Li2Cd3GeTe4S2 (P1), Ga on Te's site; ML-r2SCAN with HSE06 band edges (remark: further charges may be stable); donor level (+/0) above Ev 0.94 eV
YZn/Ge(111) stack; ML-r2SCAN meta-GGA; γ_int -0.93 J/m²
HgAgTeI (Pmma, orthorhombic); ML-r2SCAN and r2SCAN+rVV10; high-frequency dielectric constant ε∞ 6.84
AlBaSiH (P3m1, trigonal); ML-r2SCAN meta-GGA (remark: without LO-TO splitting); maximum zone-center phonon frequency (no LO-TO splitting) 1252 cm^-1
C10H20F3NbO2 (P-1); ML-r2SCAN+rVV10; conduction-band effective mass 35 m_e
InSiTe2Se (I212121, orthorhombic), neutral Se-site vacancy, Se-rich; ML-r2SCAN+rVV10; defect formation enthalpy ΔHf 2.29 eV
Ga2Na2Te3Se (C2, monoclinic), Te/Na site exchange, charge: 0; ML-r2SCAN+rVV10; swap energy ΔE_swap for two nearby atoms 2.08 eV
Ag4VO5H (Pnma, orthorhombic); ML-r2SCAN meta-GGA; valence-band hole effective mass 2.80 m_e
V2MnF12 (R-3, rhombohedral); ML-r2SCAN+U+rVV10; conduction-band effective mass 16.7 m_e
Nb2CoSr3O9 (P21/c, monoclinic); ML-r2SCAN+U and HSE06; high-frequency dielectric constant ε∞ 4.42
CdPH10C3NO7 (P-1, triclinic); ML-r2SCAN+rVV10; formation energy per atom -1.00 eV/atom
Ga2TlRbTe3 (P2/m, monoclinic), (100) surface plane, from the bulk band edges; ML-r2SCAN meta-GGA; E_vac − E_VBM 3.73 eV
monolayer PbI2 on In(001); ML-r2SCAN+rVV10; unrelaxed separation energy per unit area 0.24 J/m²
VHf2O6 (P42/mnm, tetragonal), (211) surface plane; ML-r2SCAN+U+rVV10; γ_surf 1.45 J/m²
Ca2CoMoW2O12 (P-1), (11-1) surface, from the bulk band edges; ML-r2SCAN+U; E_vac − E_VBM 6.97 eV
Au3SnPd4La2 (P-4m2, tetragonal); ML-r2SCAN meta-GGA; bare plasma frequency ωpl 3.97 eV
Al2Ni3Si3 (P4/nmm, tetragonal), (101) surface plane; ML-r2SCAN meta-GGA; work function Φ 4.69 eV
Y3O4Br (Cmcm, orthorhombic); ML-r2SCAN meta-GGA (remark: without LO-TO splitting); maximum zone-center phonon frequency (no LO-TO splitting) 596 cm^-1
monolayer ZrNCl on Cd(10-10); ML-r2SCAN+rVV10 with HSE06 band edges (remark: this method failed a lab check); n-type barrier height 0.16 eV
ErSeF (P4/nmm, tetragonal), (001) surface plane; ML-r2SCAN meta-GGA; γ_surf 0.45 J/m²
Sr2YbSbO6 (P21/c); ML-r2SCAN meta-GGA; predicted bandgap 0.84 eV
AuSb3 (Cmmm, orthorhombic); ML-r2SCAN meta-GGA; rigidity modulus 24.5 GPa
ZnTl2SiS4 (I-4, tetragonal); ML-HSE06 hybrid DFT; high-frequency dielectric constant ε∞ 6.14
a-SiO2/(Nb,Na)Ox/a-HfO2 (Nb:Na = 75:25 in the interlayer); ML-r2SCAN meta-GGA (remark: a learned potential made the glass; this method failed a lab check; the HfO2 is largely crystalline); ΔVth -0.650 V
ScF3(110) on top of YScO3(001); ML-r2SCAN+rVV10 with HSE06 band edges; valence band offset (film relative to the substrate) -3.47 eV
ordered CoSb1.5As0.5 (P21, monoclinic); ML-r2SCAN+rVV10; B0 119 GPa
Ca5Yb2Na2 (P-3m1, trigonal); ML-r2SCAN+rVV10; B0 15.1 GPa
Ga2CdGeAs4 (I-4, tetragonal); ML-r2SCANh; static εr 14.8
AgBi7 (Fm-3m, cubic), Bi vacancy (V_Bi) diffusion, path: the easiest; ML-r2SCAN on a learned potential's paths; barrier height for migration 0.29 eV
glassy Ta0.81Ti0.19O2.41; ML-r2SCAN with HSE06's shift (remark: a learned potential made the glass; this method failed a lab check); predicted band gap energy by the Tauc method 4.44 eV
Cd15CaO16 (Cmmm, orthorhombic); ML-r2SCAN, quasi-harmonic to first order; direction-averaged linear expansion coefficient αL(300 K) computed with the r2SCAN functional 11.7 ×10⁻⁶ K⁻¹
VNi2/Si(110) stack, with interfacial Ge; ML-r2SCAN with HSE06 band edges (remark: this method failed a lab check); n-type barrier height 0.53 eV